Machine-learning estimates, not calculations

- α-quartz silica in P3221, trigonal, pair made of a vanadium interstitial and a C atom occupying a Si lattice site: ML-predicted hybrid DFT (HSE06) (remark: shallow levels aren't counted) trap depth Ec − Et (+/2+) 4.64 eV